# Surrogate-model predictions for possibly hypothetical materials

According to an ML model of a dielectric-dependent hybrid + SOC, the AgSbO₃/PbHf₀.₂₅Ge₀.₇₅O₃ interface, strained to K₀.₅Ag₀.₅TaO₃ (001) (remark: this method failed a lab check) has a valence-band offset (AgSbO₃ minus PbHf₀.₂₅Ge₀.₇₅O₃) of -0.21 eV.

According to ML-r2SCAN meta-GGA, orthorhombic Li₂La₃V₁₄Sn₅Pd (space group Amm2) has a bare plasma frequency ωpl of 1.31 eV.

According to ML-HSE06 + SOC, the Al₀.₈₇₅Ga₀.₁₂₅As₀.₅₆₂₅P₀.₄₃₇₅/In₀.₆₂₅Ga₀.₃₇₅P interface, strained to GaAs (001) (remark: this method failed a lab check) has a conduction-band offset (In₀.₆₂₅Ga₀.₃₇₅P minus Al₀.₈₇₅Ga₀.₁₂₅As₀.₅₆₂₅P₀.₄₃₇₅) of 0.04 eV.

At the ML-r2SCAN meta-GGA level, Nd2Tc2O7 (space group Fd-3m) shows an electron band mass of 1.97 m_0.

At the ML-r2SCAN meta-GGA level, triclinic Sr₄Li₂BiSbN₂ (space group P-1) shows an ion-clamped dielectric constant (r²SCAN) of 8.6.

According to ML-r2SCAN meta-GGA, the orthorhombic NbVNiRh(001) surface (space group Pmmm) has a workfunction of 4.47 eV.

At the ML-HSE06 + SOC level, the GaAs₀.₅Sb₀.₅/Al₀.₃₇₅Ga₀.₆₂₅As₀.₈₇₅P₀.₁₂₅ interface, strained to In₀.₃₇₅Ga₀.₆₂₅As (001) (remark: this method failed a lab check) shows a valence-band offset (GaAs₀.₅Sb₀.₅ minus Al₀.₃₇₅Ga₀.₆₂₅As₀.₈₇₅P₀.₁₂₅) of 0.57 eV.

At the ML-r2SCAN meta-GGA level, trigonal CsLiTcF₆ (space group P-31c) shows a formation energy from the elements of -2.86 eV atom⁻¹.

At the ML model of a dielectric-dependent hybrid + SOC level, LaAl0.75In0.25O3/PbSn0.25Ti0.75O3 on NdGaO3(001) (remark: this method failed a lab check) shows a conduction-band offset (PbSn₀.₂₅Ti₀.₇₅O₃ minus LaAl₀.₇₅In₀.₂₅O₃) of -2.70 eV.

According to ML-r2SCAN meta-GGA, the (101) surface of Os2GeP (space group P21/m) has a workfunction of 5.02 eV.

According to ML-HSE06 + SOC, the Si₀.₄₃₇₅Ge₀.₅₆₂₅/In₀.₀₆₂₅Al₀.₉₃₇₅As interface, strained to Ge (001) (remark: this method failed a lab check) has a valence-band offset (Si₀.₄₃₇₅Ge₀.₅₆₂₅ minus In₀.₀₆₂₅Al₀.₉₃₇₅As) of 0.81 eV.

According to ML-r2SCAN meta-GGA, hexagonal SbGa₂N₃ (space group P6₃mc) (temperature: 300) has a direction-averaged phonon thermal conductivity of the isotopically pure crystal at 300 K from the Boltzmann transport equation with r2SCAN of 50 W/(m·K).

According to ML-r²SCAN+rVV10, tetragonal La₃Th₃Sb₈Pd₆ (space group P-42₁m) has a modulus of elasticity in shear of 42.1 GPa.

According to ML-r²SCAN+rVV10, tetragonal SrMoO₄(001) with an α-Ga(100) overlayer (remark: this method failed a lab check) has a work of separation W_sep of 0.48 J/m².

At the ML-r²SCAN and HSE06 level, tetragonal BaMn₂P₂ (space group I4/mmm) shows a static dielectric constant of 19.7.

At the ML-r²SCAN+rVV10 with HSE06 band edges level, PbFCl-type BaHBr(001) covered by orthorhombic CaSO₄(001) shows a valence-band offset (CaSO₄ minus BaHBr) of -2.48 eV.

At the ML-r2SCAN meta-GGA level, orthorhombic CsPd₄S₂ (space group Cmmm) shows a bare plasma frequency ωpl of 2.93 eV.

At the ML-r²SCAN+U level, monoclinic Ba₃Cr₂RuO₉ (space group C2/m) shows a bulk modulus K of 147 GPa.

According to ML-r²SCAN+rVV10 with HSE06 band edges, the S vacancy (VS) in cubic La₃In₅S₁₂ (space group Ia-3d) (defect formation energy minimized over growth conditions) (remark: further charges may be stable) has a formation energy with the Fermi level at midgap of 0.68 eV.

According to ML-DFT (PBEsol), hexagonal TiW₄C₅ (space group P6₃/mmc) has a resistivity ρ at 300 K of 17.0 uOhm cm.

According to ML-r2SCAN meta-GGA, orthorhombic Ta₇Nb₃Pt₄Rh₁₀ (space group Cmc2₁) has a bare plasma frequency ωpl of 2.79 eV.

At the ML-r²SCAN+U level, trigonal RbBaMn₄Cr₂F₁₆ (space group P312) shows an electron band mass of 8.0 m_0.

According to ML-r²SCAN with HSE06 band edges, I on Te's site in IrSbTe (space group P213) (remark: further charges may be stable) has a (+1/0) thermodynamic transition level above the valence band edge of 1.24 eV.

According to ML-r²SCAN+rVV10, from the Fermi surface, tetragonal RuRhPdPt (space group P4mm) has a direction-averaged plasma frequency of 6.72 eV.